Machine-learning estimates, not calculations

1. Fddd TiGe2(010) on Fd-3m MgCu2(111): estimated r2SCAN+rVV10 W_sep 2.9 J/m^2
2. cubic BaF₂ (110) covered by orthorhombic Cu₂SnTe₃ (121): estimated r2SCAN+rVV10 (remark: this method failed a lab check: work of separation) W_sep 0.4 J/m^2
3. I41md TaAs(001) on P63/mmc MoSe2(0001): estimated r2SCAN+rVV10 (remark: this method failed a lab check: work of separation) W_sep 1.71 J/m^2
4. I4/m Nb21S8(100) on Fm-3m Cu(111): estimated r2SCAN+rVV10 W_sep 2.78 J/m^2
5. P6/mmm ThNi2(10-10) on Pm-3m NiAl(110): estimated r2SCAN+rVV10 W_sep 3.83 J/m^2
6. orthorhombic La₃TaO₇ (001) covered by cubic SrTiO₃ (100): estimated r2SCAN+rVV10 W_sep 1.9 J/m^2
7. rutile IrO₂ (100) covered by orthorhombic SrSn (111): estimated r2SCAN+rVV10 W_sep 2.64 J/m^2
8. AlB2-type ThNi₂ (101̄0) covered by tetragonal TiAl₃ (101): estimated r2SCAN+rVV10 W_sep 4.58 J/m^2
9. I4/mmm ZrAl3(001) on I4/mmm La2O2Te(102): estimated r2SCAN+rVV10 (remark: this method failed a lab check: work of separation) W_sep 1 J/m^2
10. TiSi₂ (001) [Fddd] covered by A15 Nb₃Te (111): estimated r2SCAN+rVV10 W_sep 3.62 J/m^2
11. perovskite PrScO₃ (001) covered by hexagonal Zr₅Ge₃ (101̄0): estimated r2SCAN+rVV10 (remark: this method failed a lab check: work of separation) W_sep 2.44 J/m^2
12. F-43m AlP(110) on Cmcm MgTi2O5(110): estimated r2SCAN+rVV10 W_sep 1.27 J/m^2
13. P63/mmc InGaO3(0001) on R-3 CrGeTe3(0001): estimated r2SCAN+rVV10 W_sep 0.32 J/m^2
14. β-PbF₂ (110) covered by tetragonal ZnSnAs₂ (110): estimated r2SCAN+rVV10 W_sep 0.74 J/m^2
15. hexagonal Pt₂Ge (101̄1) covered by β′-TaRu (101): estimated r2SCAN+rVV10 W_sep 4.1 J/m^2
16. cubic CsPbF₃ (110) covered by tetragonal Zr₂Si (211): estimated r2SCAN+rVV10 (remark: this method failed a lab check: work of separation) W_sep 1.18 J/m^2
17. monoclinic ZnAs₂ (100) covered by hexagonal Ti₂GaC (0001): estimated r2SCAN+rVV10 (remark: this method failed a lab check: work of separation) W_sep 2.51 J/m^2
18. cubic LiBr (110) covered by orthorhombic SrSn (001): estimated r2SCAN+rVV10 (remark: this method failed a lab check: work of separation) W_sep 0.41 J/m^2
19. B₂₇-TiB (101) covered by hexagonal Ti (101̄0): estimated r2SCAN+rVV10 W_sep 5.37 J/m^2
20. Fddd TiSi2(010) on Cmcm BaPdS2(010): estimated r2SCAN+rVV10 (remark: this method failed a lab check: work of separation) W_sep 1.33 J/m^2
21. P2/c InNbO4(010) on P212121 ZnO2H2(001): estimated r2SCAN+rVV10 W_sep 1.73 J/m^2
22. monoclinic As₂Se₃ (010) covered by chalcopyrite AgAlTe₂ (110): estimated r2SCAN+rVV10 W_sep 0.32 J/m^2
23. I4/mmm TiAl3(101) on F-43m CdSe(110): estimated r2SCAN+rVV10 (remark: this method failed a lab check: work of separation) W_sep 1.74 J/m^2
24. orthorhombic Zr₃AlN (010) covered by cubic HfW₂ (111): estimated r2SCAN+rVV10 W_sep 4.74 J/m^2
25. bcc Ta (110) covered by B2 TiRe (100): estimated r2SCAN+rVV10 W_sep 5.76 J/m^2
26. tetragonal Ti₂N (210) covered by monoclinic Pt₆Si₅ (001): estimated r2SCAN+rVV10 W_sep 4.02 J/m^2
27. cubic Fe (111) covered by hexagonal NbB₂ (0001): estimated r2SCAN+rVV10 W_sep 4.86 J/m^2
28. P63/mmc Cr2AlC(10-10) on P63/mmc Ti2GaC(0001): estimated r2SCAN+rVV10 W_sep 3.25 J/m^2
29. hexagonal Zr (0001) covered by orthorhombic ScGe (111): estimated r2SCAN+rVV10 W_sep 2.81 J/m^2
30. orthorhombic Ti₃B₄ (001) covered by fcc Al (100): estimated r2SCAN+rVV10 W_sep 3.15 J/m^2
31. Al (111) in contact with NbN (110): estimated r2SCAN+rVV10 (remark: this method has passed no lab check, and failed one on pairs that react) W_sep 3.2 J/m^2
32. Fm-3m Al(100) on P63mc Ru7B3(10-10): estimated r2SCAN+rVV10 W_sep 4.45 J/m^2